Learned estimates of DFT results (not simulated directly).

According to an ML model of a learned potential, Mg–Si–Al–O glass (15.7 at.% Mg, 14.9 at.% Si, 9.6 at.% Al and 59.8 at.% O) has a density of 2.66 g/cc. According to an ML model of a learned potential, SiTe glass (atomic ratio Si:Te = 14:86) has a density of 5.19 g/cc. At the ML model of a learned potential level, AsSbSe glass (atomic ratio As:Sb:Se = 42:21:37) shows a density of 4.84 g/cc. According to an ML model of a learned potential, amorphous Ge30Se63S7 has a density of 3.74 g/cc. According to an ML model of a learned potential, Si–Y–Sc–O–N glass (25.5 at.% Si, 9.3 at.% Y, 3.9 at.% Sc, 43 at.% O and 18.4 at.% N) has a density of 3.41 g/cc. According to an ML model of a learned potential, amorphous Ge33As8Bi59 has a density of 5.66 g/cc. At the ML model of a learned potential level, Ge–Al–Mg–O–N glass (19.8 at.% Ge, 15.7 at.% Al, 5.8 at.% Mg, 38.2 at.% O and 20.5 at.% N) shows a density of 3.53 g/cc. At the ML model of a learned potential level, GaGeS glass (atomic ratio Ga:Ge:S = 13:44:43) shows a density of 3.82 g/cc. At the ML model of a learned potential level, YGeSe glass (atomic ratio Y:Ge:Se = 21:15:64) shows a density of 4.56 g/cc. According to an ML model of a learned potential, amorphous As38Ga13Te27Se22 has a density of 4.92 g/cc. According to an ML model of a learned potential, amorphous Y59Si30Al7Ti4 oxide has a density of 4.23 g/cc. At the ML model of a learned potential level, Ca–La–Si–O glass (18.2 at.% Ca, 17.3 at.% La, 6.8 at.% Si and 57.7 at.% O) shows a density of 4.65 g/cc.